Estimates, from a fitted model

# ML-estimated electrical resistivity ρ [μΩ cm]; ML-estimated Debye temperature [kelvin]
SrAl5Nb3C8 is 100 651
Dy3Rh4Ga13 is 46 317
PtSi4 is 62 422
Rh2Si is 76 373
Hf3As2 is 370 264
ScPdIn is 56 254
Fe3NiTe12 (Pmmm) is 150 238
YbAl4 is 31 349